Machine-learning estimates, not calculations

- PtTe<sub>2</sub>(0001) (P-3m1)/BaNb<sub>7</sub>O<sub>9</sub>(001) (P4/mmm) interface: ML-estimated r2SCAN+rVV10 work of separation per unit area 0.77 J m⁻²
- TiGa<sub>3</sub>(001) (I4/mmm)/GeSe(100) (Pnma) interface: ML-estimated r2SCAN+rVV10 (remark: this method failed a lab check: work of separation) work of separation per unit area 1.23 J m⁻²